Estimates for ideal, clean interfaces

Q: What does estimated r²SCAN+rVV10 give for ZnV2O6(001) with a ZrGe2(021) overlayer (remark: this method failed a lab check: work of separation)?
A: The work of separation is 0.7 J/m².

Task: estimate the estimated r²SCAN+rVV10 result for Ca4Al6O13(100) with a TaNi2(001) overlayer (remark: this method failed a lab check: work of separation).
Answer: work of separation 1.7 J/m²

Task: estimate the estimated r²SCAN+rVV10 result for VN(100) with a ZrGe(001) overlayer.
Answer: work of separation 1.7 J/m²

Q: What does estimated r²SCAN+rVV10 give for Cr(110) with a W5Si3(110) overlayer?
A: The work of separation is 4.5 J/m².

Task: estimate the estimated r²SCAN+rVV10 result for SnTe(110) with a SrTiO3(110) overlayer.
Answer: work of separation 0.4 J/m²

Q: What does estimated r²SCAN+rVV10 give for RuGa2(111) with a NbAu2(10-10) overlayer (remark: this method failed a lab check: work of separation)?
A: The work of separation is 3.5 J/m².

Task: estimate the estimated r²SCAN+rVV10 result for PtP2(110) with a BeTe(110) overlayer.
Answer: work of separation 1.5 J/m²

Task: estimate the estimated r²SCAN+rVV10 result for BaTiF6(10-10) with a PdGa(110) overlayer (remark: this method failed a lab check: work of separation).
Answer: work of separation 0.3 J/m²

Q: What does estimated r²SCAN+rVV10 give for Pnma Pt2Ge3(201) on Pm-3m FeNi3(100)?
A: The work of separation is 3.6 J/m².

Task: estimate the estimated r²SCAN+rVV10 result for Pd7Se2(001) with an YGa2(10-11) overlayer.
Answer: work of separation 3 J/m²

Task: estimate the estimated r²SCAN+rVV10 result for Cmcm LaRh(010) on P63/mmc Ru2B3(10-12).
Answer: work of separation 2.9 J/m²

Q: What does estimated r²SCAN+rVV10 give for Al(111) with a PrCd(100) overlayer?
A: The work of separation is 2.1 J/m².